Output of a DFT surrogate for known or invented materials.

crystal & space group & functional & result \\
\hline
CsC4O3N2H4In & P-1 & ML-HSE06 & electronic permittivity 2.49 \\
monoclinic HgAt2H & C2, No. 5 & ML-r2SCANh & electronic permittivity 5.68 \\
orthorhombic Rb4Cu3HgI9 & Cmmm, No. 65 & ML-r2SCAN and r2SCAN+rVV10 & electronic permittivity 4.41 \\
trigonal ZrHf2S6 & P-31m, No. 162 & ML-r2SCAN & electronic permittivity by r2SCAN 7.73 \\
orthorhombic LuScAl2O6 & Ibca, No. 73 & ML-HSE06 & electronic permittivity 3.44 \\
triclinic ordered Ca2Mn3Se2.5S2.5 & P1, No. 1 & ML-r2SCAN+rVV10 and HSE06 & electronic permittivity 5.75 \\
orthorhombic Na3VO4 & Pmn21, No. 31 & ML-r2SCAN & electronic permittivity by r2SCAN 2.61 \\
monoclinic ordered Sn0.25Ge0.75Se & Pm, No. 6 & ML-r2SCAN & electronic permittivity by r2SCAN 13.6 \\
Mg2BeSbN & I4/mmm & ML-r2SCAN & electronic permittivity by r2SCAN 10.6 \\
triclinic Cd3ReB2S7 & P-1, No. 2 & ML-r2SCAN & electronic permittivity by r2SCAN 6.64 \\
tetragonal Sr2Zn2SiTe4S2 & I-42m, No. 121 & ML-HSE06 & electronic permittivity 6.54 \\
orthorhombic CaTm2Se4 & Pnma, No. 62 & ML-HSE06 & electronic permittivity 6.11 \\
triclinic BaH9C9S & P-1, No. 2 & ML-r2SCAN & electronic permittivity by r2SCAN 3.43 \\
triclinic TiP2O7 & P-1, No. 2 & ML-HSE06 & electronic permittivity 3.05 \\
monoclinic Cr5Sc2F12 & C2/m, No. 12 & ML-HSE06 & electronic permittivity 2.62 \\
cubic CeFe4P12 & Im-3, No. 204 & ML-HSE06 & electronic permittivity 18.2 \\
hexagonal Li6MnS4 & P63mc, No. 186 & ML-HSE06 & electronic permittivity 3.90 \\
monoclinic BiZnO2Cl & Cc, No. 9 & ML-r2SCAN and r2SCAN+rVV10 & electronic permittivity 4.41 \\
monoclinic ordered Cs2SeBr0.5Cl3.5 & Cm, No. 8 & ML-r2SCAN & electronic permittivity by r2SCAN 3.06 \\
monoclinic Na2CeMgTe4 & P2/m, No. 10 & ML-r2SCAN & electronic permittivity 7.89 \\
monoclinic Be3Te2Se & Cc, No. 9 & ML-r2SCAN & electronic permittivity by r2SCAN 6.52 \\
orthorhombic BeScCrS4 & Imma, No. 74 & ML-HSE06 & electronic permittivity 6.88 \\
CuNbO3 & Pnma & ML-HSE06 & electronic permittivity 7.66 \\
cubic Ag6MoHfSe8 & F-43m, No. 216 & ML-r2SCAN & electronic permittivity by r2SCAN 5.70 \\
triclinic BaHo2PdO5 & P-1, No. 2 & ML-HSE06 & electronic permittivity 4.55 \\
triclinic Zn2PdIrS5 & P1, No. 1 & ML-r2SCAN & electronic permittivity by r2SCAN 12.8 \\
triclinic CoSeO4·5H2O & P-1, No. 2 & ML-r2SCAN+U+rVV10 and HSE06 & electronic permittivity 2.48 \\
Li5La4Ti4O16F & I-4 & ML-r2SCAN & electronic permittivity 4.50 \\
tetragonal BeV2O6 & I41/acd, No. 142 & ML-r2SCAN & electronic permittivity by r2SCAN 3.42 \\
triclinic La3Ti6In3Si2O25 & P1, No. 1 & ML-r2SCAN & electronic permittivity 4.71 \\
orthorhombic Cd(H2PSe2)2 & Pmma, No. 51 & ML-r2SCAN and r2SCAN+rVV10 & electronic permittivity 4.65 \\
double perovskite Ca2InOsO6 & - & ML-HSE06, on the structure from r2SCAN & electronic permittivity 4.70 \\